Machine-learning estimates, not calculations

Q: What does estimated r2SCAN+rVV10 give for Rh(001) on SiO₂(100) (rutile structure) (remark: this method failed a lab check: a work of adhesion's change between two substrates)?
A: The interfacial cleavage energy is 0.51 J/m².